Estimated by a model fitted to DFT

Q: What does ML-HSE06 give for the O monovacancy paired with Na occupying one Hf site at nearest-neighbour distance in monoclinic HfO2 (P21/c)?
A: The binding energy of the pair in charge state +1 is 1.58 eV.